Estimates for ideal, clean interfaces

Crystal, Theory, Remark, Work of separation (WoS) [J m-2]
P42/nmc HgI2(001) on Pnma Sr2Ge(100), surrogate r²SCAN+rVV10, -, 1.51
Pnma SrZrO3(001) on Imma NiFe2O4(100) [spinel (110)], surrogate r²SCAN+rVV10, -, 3.02
Pm-3m ZrIr3(100) on Pm-3m TlCl(110), surrogate r²SCAN+rVV10, this method failed a lab check: work of separation, 1.31
orthorhombic Ti9Se2(010)/AlB2-type YSi2(11-20), surrogate r²SCAN+rVV10, -, 1.92